# Surrogate-model predictions for real and hypothetical materials (not first-principles results)

[ML-r2SCAN+U] Na2NiPdF8 (Cmmm): conduction-band effective mass = 6 mₑ
[ML-r²SCAN] Tl2GaAs7F26 (Amm2): conduction-band effective mass = 2.1 mₑ
[ML-r²SCAN] Bi₂Fe₂NbTa (Pm): conduction-band effective mass = 0.5 mₑ
[ML-r2SCAN+rVV10] PdNaBr₄ (P2₁/c): conduction-band effective mass = 1.7 mₑ
[ML-r2SCAN+rVV10] Rb2ScBr4 (Pba2): conduction-band effective mass = 4 mₑ
[ML-r2SCAN+rVV10] DyTl₂Cl₅ (Pnma): conduction-band effective mass = 1.0 mₑ
[ML-r2SCAN+rVV10] SrAgSbSe3 (P21/m): conduction-band effective mass = 0.3 mₑ
[ML-r2SCAN+rVV10] CsAgBeCl4 (P21/m): conduction-band effective mass = 0.5 mₑ
[ML-r2SCAN+rVV10] SrBaS4 (P4/nbm): conduction-band effective mass = 0.6 mₑ
[ML-HSE06 with spin-orbit coupling where it matters, over all directions] HfNa₂TeO₆ (P2₁/c): conduction-band effective mass = 0.6 mₑ
[ML-r2SCAN+U] PtAgFr₂O₄ (Cmc2₁): conduction-band effective mass = 13 mₑ
[ML-r2SCAN+rVV10] K3NaNp3S8 (R-3m): conduction-band effective mass = 7 mₑ
[ML-r2SCAN+rVV10] N₂₂H₁₄ (P2₁): conduction-band effective mass = 9 mₑ
[ML-r2SCAN+rVV10] SnBeK₂S₄ (I4̄): conduction-band effective mass = 0.6 mₑ
[ML-r2SCAN+rVV10] K4Y3Hg4BiTe9O3 (P-1): conduction-band effective mass = 0.4 mₑ
[ML-r²SCAN] Cs2CdCl2F2 (P-1): conduction-band effective mass = 0.5 mₑ
[ML-r2SCAN+rVV10] SnCuY₃Se₇ (P6₃): conduction-band effective mass = 0.5 mₑ
[ML-r2SCAN+rVV10] Ga₂Si₄O₁₁ (P3₁21): conduction-band effective mass = 0.5 mₑ
[ML-r²SCAN] InSb₄F₁₃ (I4̄): conduction-band effective mass = 1.6 mₑ
[ML-r2SCAN+rVV10] SnLiRbN₂ (Cm): conduction-band effective mass = 0.26 mₑ
[ML-r2SCAN+rVV10] HgRb₂Cs₂As₂ (R3̄m): conduction-band effective mass = 0.3 mₑ
[ML-r²SCAN] MoGdO₅ (P2₁/c): conduction-band effective mass = 5 mₑ
[ML-r2SCAN+rVV10] HfRb₂Te₃ (C2/m): conduction-band effective mass = 1.0 mₑ
[ML-r²SCAN] La₂Sr₂O₅ (C2/m): conduction-band effective mass = 0.9 mₑ
[ML-r²SCAN] NaCs₂GeF₇ (P1̄): conduction-band effective mass = 0.6 mₑ
[ML-r2SCAN+rVV10] IrCs₄O₄ (C2/m): conduction-band effective mass = 11 mₑ
[ML-r2SCAN+U] Mg3O2F4 (P42/mnm): conduction-band effective mass = 1.7 mₑ
[ML-r2SCAN+rVV10] SrRbSbS₃ (Pbam): conduction-band effective mass = 0.7 mₑ
[ML-r2SCAN+rVV10] Th₂K₂Se₅ (P4/mmm): conduction-band effective mass = 0.6 mₑ
[ML-r2SCAN+rVV10] ZnTiSr₆As₈ (Pnma): conduction-band effective mass = 0.9 mₑ
[ML-r²SCAN] K2Na2CaTl2F12 (P-1): conduction-band effective mass = 0.9 mₑ
[ML-r2SCAN+U+rVV10] AgVI3 (C2/m): conduction-band effective mass = 2.4 mₑ